# Machine-learning estimates for materials that may not exist (not first-principles results)

trigonal Ba3OTe2 in #164
functional: ML-r²SCAN+rVV10 and r²SCAN
conduction-band polaron mass: 0.60 m_0

rhombohedral KTl2Cl7 in #160
functional: ML-r²SCAN shifted to the HSE06 gap
estimated E_onset − Eg: 0.210 eV

tetragonal LiSn2Te3 in #123
functional: ML-r²SCAN
Poisson ratio (ν): 0.286

monoclinic AgZn(HAsO3)2Br in #13, at 300 K
functional: ML-r²SCAN
percent 4-phonon contribution to τ⁻¹ of heat-carrying phonons: 23.4

orthorhombic KCr5Ge3 in #63
functional: ML-r²SCAN
unsigned degree of spin polarisation at EF: 0.6 %

monoclinic La2ScIr4As3 in #15
functional: ML-r²SCAN
σ_abs/V for a small spherical nanoparticle in water at λ = 400–700 nm: 10.8 μm²/μm³

tetragonal TlLaMo2O8 in #82
functional: ML-r²SCAN+U
lattice vibrational free energy at 200 K: 44.4 meV atom⁻¹

Sr3LaIn6Ni2 in P-3c1
functional: ML-r²SCAN
imaginary part of the interband dielectric function at 3 eV: 10.6

Li3MnAl3O7 in P21
functional: ML-r²SCAN+U
lattice vibrational free energy at 200 K: 76.3 meV atom⁻¹

monoclinic Sr2CaPdCr2F14 in #15
functional: ML-r²SCAN+U
minimum lattice thermal conductivity: 0.99 W/mK

monoclinic CaY5AgTe2S7 in #15
functional: ML-r²SCAN
vm: 2.83 km/s

triclinic GaB4P5 (001) surface in #2, from the bulk band edges
functional: ML-r²SCAN
E_vac − E_CBM: 4.23 eV

monoclinic Tm3AuAs3 in #12
functional: ML-r²SCAN
ρλ along the most favorable axis: 30.3 ×10⁻¹⁶ Ω m²

orthorhombic Ba4AlNbO8 in #65
functional: ML-r²SCAN+U
bandgap pressure coefficient αP: -3 meV/GPa

trigonal K4Zr5O12 in #164, at 300 K
functional: ML-r²SCAN
thermal diffusivity α (lattice only): 1.46 mm²/s

orthorhombic Sr5RhAu6 in #71
functional: ML-r²SCAN
σ_abs/V for a small spherical nanoparticle in water at λ = 400–700 nm: 27.3 μm²/μm³